monolayer GaSe on Pd(100) was studied in ML-r²SCAN+rVV10, where its energy per unit area to separate the interface into unrelaxed slabs equals 1.2 J m⁻². Within ML-r²SCAN+rVV10, monolayer SnO on NbN(100) is found to have an energy per unit area to separate the interface into unrelaxed slabs of 1.2 J m⁻².